Machine-learning estimates:

KLi2GaO3 [Cmcm]
functional: ML-r2SCAN
r2SCAN band gap without spin-orbit coupling: 4.19 eV

IrTmSi [Pnma, orthorhombic]
functional: ML-r2SCAN
RMS Fermi velocity: 3.87 ×10⁵ m/s

LiRhAl2 [P-3m1]
functional: ML-r2SCAN
position of the lowest plasmon resonance: 16.8 eV

PdRhCe [Imma, orthorhombic]
functional: ML-r2SCAN
imaginary part of the interband dielectric function at 5 eV: 8.8

Li4SF [P21/m, monoclinic]
functional: ML-r2SCAN
real relative permittivity (n² − k²) at 633 nm: 1.9

Ru5Al4Sn [C2/m]
functional: ML-r2SCAN
imaginary part of the dielectric constant at a wavelength of 633 nm: 5.5

ScHfNi2Sb2 [P3m1]
functional: ML-r2SCAN
unscreened intraband plasma energy: 3.01 eV

SnIn2Au2 [C2/c, monoclinic]
functional: ML-r2SCAN
RMS Fermi velocity: 8.8 ×10⁵ m/s

CaRh2Ag2In7 [R3m]
functional: ML-r2SCAN
density of states at the Fermi energy: 0.405 per eV per atom

LaZr5 [Cmmm, orthorhombic]
functional: ML-r2SCAN
longitudinal wave speed c_L: 4.17 km/s

AlCoZnO4 [Imma, orthorhombic]
functional: ML-r2SCAN
ionic dielectric constant: 4.52

HfGaAg3O5 [Pc, monoclinic]
functional: ML-r2SCAN+rVV10
density ρ: 8.25 g/cc

C16H14O4S2 [P-1]
functional: ML-r2SCAN+rVV10 shifted to the HSE06 gap
optical birefringence at 589 nm: 0.54

SnInCuSiN4 [P21/c, monoclinic]
functional: ML-r2SCAN+rVV10
predicted volumetric deformation potential of the energy gap: -3.32 eV

Ca3Li14Cs2O14 [Immm, orthorhombic]
functional: ML-r2SCAN
c-axis hole mass m_h,c: 5.5 m_0

TiFeRu4Mg2 [P4/mmm]
functional: ML-r2SCAN
imaginary part of the interband dielectric function at 2 eV: 22.9

Tl3Rb2Br5 [C2/m, monoclinic]
functional: ML-r2SCAN+rVV10
m_dh*: 2.78 m_0

SrBiO3 [R3, rhombohedral]
functional: ML-r2SCAN
hole Fröhlich coupling constant: 6.4

CuMn3Sc4Sb8Se20 [Cmc21, orthorhombic]
functional: ML-r2SCAN+rVV10
longitudinal wave speed c_L: 3.50 km/s

SnScCuSe3 [Pnma, orthorhombic]
functional: ML-r2SCAN+rVV10
vibrational energy at 0 K: 24.8 meV per atom

Tl3Bi3US8 [R-3m]
functional: ML-r2SCAN + SOC
spin splitting of the conduction band: 0.0 meV

Ba2Rh3NiBi4 [P-4m2]
functional: ML-r2SCAN+rVV10
position of the lowest plasmon resonance: 11.8 eV

NiEuBa2O6 [Fm-3m, cubic]
functional: ML-r2SCAN
energy of formation including the spin-orbit interaction: -2.31 eV per atom

Ga2Zn2Hf3 [Immm, orthorhombic]
functional: ML-r2SCAN
dip reflectance: 40.9 %

Cu7Pt3 [C2/m]
functional: ML-r2SCAN
remark: probably metallic, and in good metals electrons carry most of the heat
minimum lattice thermal conductivity: 0.90 W/m-K

YSi3AsSe7S3 [P-1]
functional: ML-r2SCAN+rVV10 and r2SCAN
band strength A of the most intense IR absorption: 942 km/mol

ZrNaRbSe3 [P1, triclinic]
functional: ML-r2SCAN+rVV10 shifted to the HSE06 gap
predicted E_onset − E_g: 0.110 eV

RbBr(100) (Fm-3m) on a Zr3GeO8(001) (I-42m) substrate
functional: ML-r2SCAN+rVV10 with HSE06 band edges
conduction band lineup (RbBr measured from Zr3GeO8): 0.62 eV

K3NdP2O8 [P-3, trigonal]
functional: ML-r2SCAN shifted to the HSE06 gap
direct optical absorption coefficient α at λ = 589 nm: 0.0 per μm

Al4Au8Ca [I4/mmm, tetragonal]
functional: ML-r2SCAN
elastic stiffness constant C44: 23.2 GPa

LiMg2NiO4 [Cmce]
functional: ML-r2SCAN+U
saturation magnetization: 0.066 T

KH2PO3Se [Cm, monoclinic]
functional: ML-r2SCAN + SOC
VB spin splitting: 15.04 meV